These calculated values have been blurred a little, so none is exact

compound  symmetry  case  functional  diffusion barrier (within the (1 0 0) plane) [eV]
HfO2  P21/c  F hopping via vacancies, monoclinic, on O's site, paired with a vacancy of O, charge +1  approximate r2SCAN  2.97